Estimated by a model fitted to DFT

Compound & Theory & Remark & Interfacial work of separation [J m⁻²] \\
\hline
film of CoSn(0001) on SrGa$_4$(112) & surrogate r2SCAN+rVV10 & - & 2.38 \\
film of titanium diantimonide (101) on indium nitride (10$\bar{1}$0) & surrogate r2SCAN+rVV10 & this method failed a lab check: work of separation & 1.79 \\
film of niobium(110) on Sr$_2$Nb$_5$O$_9$(001) & surrogate r2SCAN+rVV10 & - & 2.23 \\
film of RbHoS$_2$(0001) on gallium phosphide (111)B & surrogate r2SCAN+rVV10 & - & 0.53 \\
Fm-3m Al(110) on P6/mmm HfB2(10-11) & surrogate r2SCAN+rVV10 & - & 2.6 \\
film of AlTi$_4$N$_3$(0001) on Cu$_2$CdSnTe$_4$(101) & surrogate r2SCAN+rVV10 & this method failed a lab check: work of separation & 3.06 \\
film of praseodymium oxybromide (001) on lithium antimonide (100) & surrogate r2SCAN+rVV10 & - & 0.3 \\
film of TbHg(111) on rhombohedral alumina(0001) & surrogate r2SCAN+rVV10 & this method failed a lab check: work of separation & 2.05 \\